Machine-learning estimates, not calculations

ML-predicted r²SCAN+rVV10 predicts that Fm-3m SnTe(111) grown on P6_3/mmc MoSe2(0001) has a work per unit area to separate the interface into two free surfaces of 0.29 J m⁻².
ML-predicted r²SCAN+rVV10 predicts that Im-3m Fe(110) grown on P-3m1 Ag2F(10-10) has a work per unit area to separate the interface into two free surfaces of 2.17 J m⁻².
ML-predicted r²SCAN+rVV10 gives P4_2/mnm CrO2(100) grown on F-43m AlSb(111)B (remark: this method failed a lab check: work of separation) a work per unit area to separate the interface into two free surfaces of 1.26 J m⁻².
ML-predicted r²SCAN+rVV10 gives R-3m Ti5Al2C3(0001) on C2/m Ni3Sn4(20-1) a work per unit area to separate the interface into two free surfaces of 3.57 J m⁻².
ML-predicted r²SCAN+rVV10 gives Pnma YCrO3(100) on Fd-3m Ca2Nb2O7(110) a work per unit area to separate the interface into two free surfaces of 1.2 J m⁻².
ML-predicted r²SCAN+rVV10 predicts that R-3m PtCoO2(01-12) grown on C2/m Sc2Si2O7(110) (remark: this method failed a lab check: work of separation) has a work per unit area to separate the interface into two free surfaces of 0.91 J m⁻².
ML-predicted r²SCAN+rVV10 gives Fm-3m Au(110) grown on P-3m1 La2O2Se(0001) (remark: this method failed a lab check: work of separation) a work per unit area to separate the interface into two free surfaces of 0.89 J m⁻².
ML-predicted r²SCAN+rVV10 predicts that Pm-3m ZrRu(100) grown on Fm-3m Ca(111) has a work per unit area to separate the interface into two free surfaces of 2.94 J m⁻².